{"formula": "amorphous As28Se43S29", "xc": "ML-r2SCAN+rVV10", "remark": "a learned potential made the glass", "formation energy [eV/atom]": 0.00}
{"formula": "Y5MgCu4", "sg": "Pmc2_1, no. 26", "xc": "ML-DFT (r2SCAN)", "formation energy [eV/atom]": -0.17}
{"formula": "NiAl(110) on YVO4(110) (zircon structure)", "xc": "ML-r2SCAN+rVV10 with HSE06 band edges", "electron barrier [eV]": 0.31}
{"formula": "C12H6O3", "sg": "C2/c, no. 15", "case": "V_O defect", "xc": "ML-DD-RSH-CAM", "remark": "further charges may be stable", "transition level above valence band (+1/0) [eV]": 1.59}
{"formula": "Mg3Sn2O7", "sg": "Cmc21", "case": "(100) surface", "xc": "ML-DFT (r2SCAN)", "surface energy [J/m2]": 1.48}
{"formula": "K2Ti3HgCl11", "sg": "P6_3, no. 173", "xc": "ML-hybrid DFT (HSE06)", "predicted band gap [eV]": 1.02}
{"formula": "Y2MgZrO6", "sg": "P-1, no. 2", "xc": "ML-DFT (r2SCAN)", "static dielectric constant": 17.7}
{"formula": "a-SiO2/(Y,Tc)Ox/a-HfO2 (Y:Tc = 75:25 in the interlayer)", "xc": "ML-DFT (r2SCAN)", "remark": "a learned potential made the glass; this method failed a lab check; the HfO2 is largely crystalline", "threshold shift [V]": -0.362}
{"formula": "N-terminated diamond (001) contacted by Rh", "xc": "ML-DFT (r2SCAN)", "interface energy [J/m²]": 4.15}
{"formula": "amorphous Ge0.67Sr0.33O1.017N0.436", "xc": "ML-DFT (r2SCAN)", "remark": "a learned potential made the glass", "predicted gap with tail states [eV]": 2.77}
{"formula": "Ba3PtO4", "sg": "Pnma", "xc": "ML-DFT (r2SCAN)", "bulk modulus [GPa]": 84}
{"formula": "Sc3SnN", "sg": "Cmmm, no. 65", "xc": "ML-DFT (r2SCAN)", "shear modulus [GPa]": 70}